Machine-learning estimates, not calculations

surrogate HSE06 gives a Cl atom occupying an O site next to an O vacancy in bixbyite In2O3 [Ia-3] a binding energy associated with Cl_O(+1) + v_O(+1) → Cl_O–v_O(+2) of -0.23 eV. ML-predicted r2SCAN predicts that the 0 state of interstitial Cr in HfZrO4 [Pc] (ordered ferroelectric) has a migration barrier of 1.94 eV. estimated HSE06 predicts that an extra, interstitial nickel atom beside tantalum on the zirconium site in monoclinic ZrO2 [P21/c] (remark: shallow levels aren't counted) has a ε(+1/0) − E_V of 4.45 eV. surrogate HSE06 predicts that the first-neighbour pair formed by a single Al atom replacing Mo and one Se atom in place of a host S atom in 2H-MoS2 (remark: shallow levels aren't counted) has a E(-1/-2) − E_VBM of 0.56 eV. ML-HSE06 predicts that a F atom occupying a C site paired with an extra, interstitial H atom in C [Fd-3m] (remark: shallow levels aren't counted) has an energy of the +1/0 transition above the valence band top of 2.31 eV. ML-estimated HSE06 gives a complex of a Ga atom occupying an Al site and Te at an O site in theta-Al2O3 (remark: shallow levels aren't counted) a +3/+2 level relative to the VBM of 0.48 eV. estimated HSE06 gives Au on the Si site paired with a Si vacancy in the +1 charge state in Si [Fd-3m] (diamond-cubic) an activation energy for migration of 1.18 eV. ML-estimated HSE06 predicts that the nearest-neighbour pair of the Ge-on-Ga substitution and one Ti atom in place of a host Ga atom in hexagonal GaN has a binding energy (positive if they attract) (Ge_Ga(+1) + Ti_Ga(+1) → Ge_Ga–Ti_Ga(+2)) of -0.44 eV. ML-HSE06 predicts that Re occupying one Be site immediately neighbouring Li on the Be sublattice in wurtzite BeO has a binding energy (positive if they attract) (Li_Be(-1) + Re_Be(0) → Li_Be–Re_Be(-1)) of 0.27 eV. estimated HSE06 predicts that Mo on Ga's site next to Nb on Ga's site in monoclinic Ga2O3 has a reaction energy gain for Mo_Ga(+2) + Nb_Ga(+2) → Mo_Ga–Nb_Ga(+4) of -1.26 eV. estimated HSE06 predicts that Te at an As site beside Br in place of one As atom in zinc-blende GaAs [F-43m] has a binding energy in the neutral charge state of 0.14 eV. ML-HSE06 gives F substituting for O paired with an extra, interstitial O atom in rock-salt MgO a binding energy of the pair in charge state +2 of -0.37 eV. ML-estimated HSE06 predicts that the La_Hf-W_Hf complex in polar orthorhombic HfO2 (remark: shallow levels aren't counted) has a ε(0/-1) − E_V of 3.69 eV. surrogate HSE06 gives the nearest-neighbour pair of Cr at an interstitial site and a single Zr atom replacing Sn in rutile SnO2 a binding energy (positive if they attract) (Zr_Sn(0) + Cr_i(+2) → Zr_Sn–Cr_i(+2)) of 0.34 eV. surrogate HSE06 predicts that the B_Si substitutional defect paired with an interstitial F atom at nearest-neighbour distance in 4H-SiC (remark: shallow levels aren't counted) has a thermodynamic 0/-2 level above the valence band of 2.16 eV. ML-r2SCAN predicts that migration of interstitial silicon in LiTaO3 [R3c] (rhombohedral, charge 0) has a migration barrier of 0.96 eV. ML-estimated r2SCAN gives interstitial Fe diffusion in YOF [R-3m] (rhombohedral, charge +2) an activation energy for migration of 1.57 eV. ML-estimated HSE06 gives the nearest-neighbour configuration of the Y-on-Al substitution and the W_Al substitutional defect in wurtzite AlN [P63mc] (remark: shallow levels aren't counted) a +1/0 ionization level above the VBM of 3.86 eV. ML-predicted HSE06 gives K on Ti's site next to Y on Ti's site in rutile TiO2 [P42/mnm] an association energy for K_Ti(+1) + Y_Ti(0) → K_Ti–Y_Ti(+1) of 0.28 eV. ML-HSE06 gives the Cd_Ca-Zr_Ca complex in CaF2 [Fm-3m] (remark: shallow levels aren't counted) a thermodynamic charge transition level (+2/+1) from the valence band of 6.65 eV. surrogate HSE06 predicts that N occupying one O site adjacent to the N interstitial in wurtzite ZnO has an association energy for N_O(+1) + N_i(+2) → N_O–N_i(+3) of 2.12 eV. ML-estimated r2SCAN predicts that F interstitial in rock-salt TaC has a migration energy of 1.23 eV. ML-estimated r2SCAN gives Sb(B) diffusing via V(B) [0] in zinc-blende BAs a migration barrier of 3.64 eV. estimated HSE06 gives the Ga_Y-Ge_Y complex in cubic Y2O3 [Ia-3] an association energy for Ga_Y(-1) + Ge_Y(-1) → Ga_Y–Ge_Y(-2) of 0.47 eV.